Estimates for ideal, clean interfaces

tetragonal Ta2B(001)/cubic CsPbBr3(100) stack / ML-r2SCAN+rVV10 (remark: this method failed a lab check: work of separation) / work of separation per unit area: 1.38 J/m^2
Fm-3m ScSb(100) on Fm-3m ThN(100) / ML-r2SCAN+rVV10 / work of separation per unit area: 1.49 J/m^2